Surrogate-model predictions

Calculations on pyrite CoS2(100) on tetragonal CaHI(001) with estimated r²SCAN+rVV10 (remark: this method failed a lab check: work of separation) yield a work of interfacial separation of 0.35 J m-2.

With estimated r²SCAN+rVV10, we obtain for cubic ScAl3(110) on hexagonal Hf5Ge3(10-10) a work of interfacial separation of 3.15 J m-2.

With estimated r²SCAN+rVV10, we obtain for Fmmm Cs2P3(111) on P-3m1 BaMg2P2(10-11) a work of interfacial separation of 0.36 J m-2.

With estimated r²SCAN+rVV10, we obtain for F-43m AlP(100) on I4/mmm Ba2PbO4(001) a work of interfacial separation of 1.3 J m-2.

With estimated r²SCAN+rVV10, we obtain for P-6m2 MoC(11-20) on R-3c Ti2O3(0001) a work of interfacial separation of 2.92 J m-2.

With estimated r²SCAN+rVV10, we obtain for rhombohedral InSe(0001) on rhombohedral Sr2NBr(0001) a work of interfacial separation of 0.16 J m-2.

With estimated r²SCAN+rVV10, we obtain for delafossite PtCoO2(11-20) on orthorhombic PtSi(101) a work of interfacial separation of 2.33 J m-2.

Calculations on tetragonal NbRu(101) on tetragonal NbPd3(001) with estimated r²SCAN+rVV10 yield a work of interfacial separation of 4.54 J m-2.

Calculations on trigonal SiTe2(01-11) on cubic NiMnSb(111) with estimated r²SCAN+rVV10 yield a work of interfacial separation of 1.94 J m-2.

With estimated r²SCAN+rVV10, we obtain for a film of Ir(001) on Mo-terminated CuAl2-type Mo2B(001) (remark: this method has passed no lab check, and failed one on pairs that react) a work of separation (WoS) of 6.32 J m-2.

With estimated r²SCAN+rVV10, we obtain for tetragonal Mn2Au(110) on hexagonal WC(10-10) a work of interfacial separation of 3.56 J m-2.

With estimated r²SCAN+rVV10, we obtain for P63/mmc Zn(0001) on P6/mmm YCu5(0001) a work of interfacial separation of 2.77 J m-2.

Calculations on a film of Ga(010) on ZrO2(101) (tetragonal zirconia type) with estimated r²SCAN+rVV10 (remark: this method failed a lab check: a work of adhesion's change between two substrates) yield a work of separation (WoS) of 0.63 J m-2.

Calculations on hexagonal GaN(11-20) on HfO2(011) (Pbca) with estimated r²SCAN+rVV10 yield a work of interfacial separation of 1.53 J m-2.

Calculations on cubic Pd3Sn(111) on trigonal SrGeTeO6(0001) with estimated r²SCAN+rVV10 (remark: this method failed a lab check: work of separation) yield a work of interfacial separation of 0.53 J m-2.

With estimated r²SCAN+rVV10, we obtain for tetragonal W2B(001) on cubic GaP(100) (remark: this method failed a lab check: work of separation) a work of interfacial separation of 3.9 J m-2.